Within ML-HSE06+SOC, the junction between GaSb and Al0.3125In0.6875N on Al0.1875Ga0.8125Sb(001) (remark: this method failed a lab check) is found to have a hole barrier from the first layer into the second of 0.98 eV.
Within ML-HSE06+SOC, GaN/Cd0.0625Zn0.9375O on Al0.625Ga0.375N(0001) (remark: this method failed a lab check) is found to have a hole barrier from the first layer into the second of -0.17 eV.